amorphous As17S58Te25 was studied in ML-r²SCAN+D3 (remark: a learned potential made the glass), where its predicted band gap (tail states excluded) equals 1.4 eV.
Within ML-r2SCAN, amorphous Si0.49Al0.37Sc0.14O1.593N0.102 (remark: a learned potential made the glass) is found to have a predicted E_g (with band tails) of 3.8 eV.
amorphous As14Sb19Te17Se50 was studied in ML-HSE06 (remark: a learned potential made the glass), where its predicted band gap (tail states excluded) equals 1.6 eV.
Within ML-r2SCAN, amorphous 45.1SiO2·39.3MgO·15.6Sc2O3 (remark: a learned potential made the glass) is found to have a predicted E_g (with band tails) of 4.3 eV.